## CsAgGeF6 (P312)
ML-r2SCAN meta-GGA results
average electron effective mass: 0.6 m_0

## AlH₂OsTh (P6₃/mmc), one hydrogen and one thorium atom with their lattice sites swapped, charge: 0
ML-r2SCAN meta-GGA results
site-exchange energy for two neighboring atoms: 5.4 eV

## RaTiO3 (C2221), Al on Ti's site, in the growth that favours it most
ML-r2SCAN with HSE06 band edges results
remark: further charges may be stable
defect formation enthalpy with the Fermi energy at midgap: 0.1 eV

## Ir (iridium) (Fm3̄m), Hf at infinite dilution
ML-r2SCAN meta-GGA results
impurity solution energy relative to its pure element: -2.5 eV